# Values estimated by a neural network for possibly hypothetical materials (not calculations)

When the Se vacancy (VSe) in As2Se3 (arsenic(III) selenide) [R-3m, #166] (in the growth environment that most promotes this defect) is calculated with ML-r2SCAN+rVV10 with HSE06 band edges (remark: further charges may be stable), the formation energy (EF = Eg/2) is 0.72 eV.
When the SrZnAl2S5(11-1) surface [P2_1, #4] is calculated with ML-DFT (r2SCAN), the ionization potential (IP) is 6.00 eV.
We ran ML-DFT (r2SCAN) on Sr2Pt2Au [Immm, #71] and found that its modulus of elasticity in shear is 30.6 GPa.
When a-Co64Zr28Ni8 is calculated with ML-DFT (r2SCAN) (remark: a learned potential made the glass), the density is 8.11 g/cc.
When Sr6Zr4PaTa3O24 [P1, #1] is calculated with ML-DFT (r2SCAN), the ε(0) is 42.8.
When Ba3Cd deposited on SiO2 is calculated with ML-DFT (r2SCAN) (remark: a learned potential made the glass), the work of adhesion Wad for rigid separation is 2.77 J/m2.
When BaBi3O4SeI [C2/m] is calculated with ML-DFT (r2SCAN), the B0 is 36.0 GPa.
When melt-quenched amorphous Ta2O5-SrO-SiO2 (31.6 mol% Ta2O5 and 17.1 mol% SiO2, balance SrO) is calculated with an ML model of a learned potential, the density is 5.75 g/cc.
We ran ML-DFT (r2SCAN) on the (101) surface of EuRu4B4 [I41/acd] and found that its work function φ is 3.45 eV.
We ran ML-DFT (r2SCAN) on the Ti host with Cu solute at T = 900 K and found that its Gibbs energy of GB segregation is -0.41 eV.
When melt-quenched amorphous Sc2O3-SiO2-Al2O3-Y2O3 (32.1 mol% Sc2O3, 14.2 mol% Al2O3 and 3 mol% Y2O3, balance SiO2) is calculated with ML-hybrid DFT (HSE06) (remark: a learned potential made the glass), the predicted band gap including tail states is 5.51 eV.
When La2FeSi7Rh14Au21 [Pm, #6] is calculated with ML-DFT (r2SCAN), the formation energy from the elements is -0.39 eV atom⁻¹.
We ran ML-DFT (r2SCAN) on a dilute Si solute in La [P63/mmc] and found that its heat of solution with respect to the pure elemental solute is -1.04 eV.
We ran ML-r2SCAN+rVV10 with HSE06 band edges on the Co2Si(001) [Pnma]/Mg2NF(001) [I4_1/amd] interface (remark: this method failed a lab check) and found that its Schottky barrier to the conduction band is 1.71 eV.
When Zr(0001)/1L WSSe (S side down) is calculated with ML-r2SCAN+rVV10 with HSE06 band edges (remark: this method failed a lab check), the Schottky barrier to the conduction band is 0.70 eV.
When the GaSb(001)–ScCo2 interface is calculated with ML-r2SCAN with HSE06 band edges (remark: this method failed a lab check), the Schottky barrier to the conduction band is 0.23 eV.
When the (01-12) surface of Ba2TeS [R3m] is calculated with ML-DFT (r2SCAN), the specific surface energy is 0.40 J/m2.
When the BaTaSe3(10-11) surface [P6_3/mmc, #194] is calculated with ML-r2SCAN+rVV10, the specific surface energy is 0.42 J/m2.
We ran ML-HSE06+SOC on the junction between InGaAs (68.75% In) and Cd0.875Mg0.125S0.8125Te0.1875 grown on InP(001) (remark: this method failed a lab check) and found that its barrier height for electrons going from In0.6875Ga0.3125As to Cd0.875Mg0.125S0.8125Te0.1875 is 0.32 eV.
We ran ML-DFT (r2SCAN) on Ga3Nb deposited on HfSiO4, with 4.5 interfacial O atoms per nm² (remark: a learned potential made the glass) and found that its work of adhesion Wad for rigid separation is 1.41 J/m2.
When SrCrTi7O16 [P1, #1] is calculated with ML-PBE0, the formation energy from the elements is -3.14 eV atom⁻¹.
When the junction between GaAsSb (62.5% Sb) and GaAs grown on AlAs(110) is calculated with ML-HSE06+SOC (remark: this method failed a lab check), the barrier height for electrons going from GaAs0.375Sb0.625 to GaAs is -0.03 eV.
We ran ML-r2SCAN+rVV10 on Ba4Zn4TeS7 [P-3m1, #164] and found that its predicted band-gap energy is 1.01 eV.
We ran an ML model of a dielectric-dependent hybrid+SOC on β-Al0.25In0.25Ga1.5O3/β-Al0.5In0.5GaO3 on β-Al0.25Ga1.75O3(−201) (remark: this method failed a lab check) and found that its barrier height for holes going from β-Al0.25In0.25Ga1.5O3 to β-Al0.5In0.5GaO3 is -0.29 eV.
When MnGeBO5 [P-1, #2] is calculated with ML-DFT (r2SCAN), the ε(0) is 10.9.
We ran ML-DD-RSH-CAM on Fe on Ga's site in CdGa4As4Se [R3m] (remark: further charges may be stable) and found that its (0/1+) thermodynamic transition level above the valence band edge is 0.01 eV.
When the MgAgIn(111) surface [F-43m, #216] is calculated with an ML model of the study of adsorption in HSE06+D4 (starting from r2SCAN+rVV10's structures), the S* adsorption energy ΔE_ads (hybrid DFT, HSE06+D4) is -1.34 eV.
We ran ML-hybrid DFT (HSE06) on Sr2Ce2Pt2SeBr14 [Pmmm, #47] and found that its ε∞ is 4.03.
When melt-quenched amorphous TeO2-Al2O3-La2O3 (15.1 mol% Al2O3 and 10.7 mol% La2O3, balance TeO2) is calculated with ML-r2SCAN+rVV10 (remark: a learned potential made the glass), the Young's modulus E is 55 GPa.
When melt-quenched amorphous GeO2-SnO2-ZrO2 (17 mol% SnO2 and 12 mol% ZrO2, balance GeO2) is calculated with ML-r2SCAN with HSE06's shift (remark: a learned potential made the glass; this method failed a lab check), the predicted Tauc gap is 4.24 eV.
We ran ML-r2SCAN+rVV10 on the Ge3TeSe2(001) surface [C2/m, #12] and found that its specific surface energy is 0.26 J/m2.
We ran ML-r2SCAN+rVV10 on melt-quenched amorphous ZnO-SnO2-Ga2O3 (46 mol% SnO2 and 7 mol% Ga2O3, balance ZnO) (remark: a learned potential made the glass) and found that its Young's modulus E is 116 GPa.